1. SnTiO3 (P21/m, no. 11), In substitutional on Sn: ML-r²SCAN+rVV10 with HSE06 band edges (remark: further charges may be stable) trap level Et − Ev (0/−1) 1.29 eV
2. calcium ferrite (CaFe2O4), interstitial Fe: ML-r²SCAN with HSE06 band edges (remark: further charges may be stable) trap level Et − Ev (0/−1) 3.03 eV
3. PbTiS3 (Pnma), In on Pb's site: ML-r²SCAN with HSE06 band edges (remark: further charges may be stable) trap level Et − Ev (0/−1) 0.64 eV
4. Na2SbF5 (P212121), interstitial F: ML-hybrid DFT (HSE06) (remark: further charges may be stable) trap level Et − Ev (0/−1) 1.84 eV
5. Sr2Sc2B4O11 (C2/c, no. 15), Pt substitutional on O: ML-r²SCAN with HSE06 band edges (remark: further charges may be stable) trap level Et − Ev (0/−1) 3.52 eV
6. MgGeTe2 (R-3m, no. 166), Co substitutional on Mg: ML-DD-RSH-CAM (remark: further charges may be stable) trap level Et − Ev (0/−1) 0.37 eV
7. GdAsS3 (Pnma), As on S's site: ML-hybrid DFT (HSE06) (remark: further charges may be stable) trap level Et − Ev (0/−1) 0.95 eV
8. IrS2 (iridium(IV) sulfide) (Pnma, no. 62), P substitutional on S: ML-DD-RSH-CAM (remark: further charges may be stable) trap level Et − Ev (0/−1) 0.00 eV
9. VTl2CsSe4 (P-42m, no. 111), Ni substitutional on vanadium: ML-hybrid DFT (HSE06) (remark: further charges may be stable) trap level Et − Ev (0/−1) 0.51 eV
10. Ca(NH2)2 (calcium amide) (P21/c, no. 14), Li substitutional on H: ML-hybrid DFT (HSE06) (remark: further charges may be stable) trap level Et − Ev (0/−1) 3.79 eV
11. GaInAs2 (I-42d, no. 122), Mg substitutional on Ga: ML-hybrid DFT (HSE06) (remark: further charges may be stable) trap level Et − Ev (0/−1) 0.02 eV
12. ZrLu2O5 (Cmcm, no. 63), interstitial Zr: ML-hybrid DFT (HSE06) (remark: further charges may be stable) trap level Et − Ev (0/−1) 5.35 eV
13. Al5C3N (P63mc), B on C's site: ML-r²SCAN with HSE06 band edges (remark: further charges may be stable) trap level Et − Ev (0/−1) 0.16 eV
14. Li6HoB3O9 (P21/c, no. 14), Zr substitutional on Ho: ML-hybrid DFT (HSE06) (remark: further charges may be stable; 4f levels left out) trap level Et − Ev (0/−1) 6.12 eV
15. HgCu2SiSe3S (Cm, no. 8), Mn substitutional on Si: ML-hybrid DFT (HSE06) (remark: further charges may be stable) trap level Et − Ev (0/−1) 0.34 eV
16. Ba3Tl3As5 (R-3c), As vacancy: ML-DD-RSH-CAM (remark: further charges may be stable) trap level Et − Ev (0/−1) 0.51 eV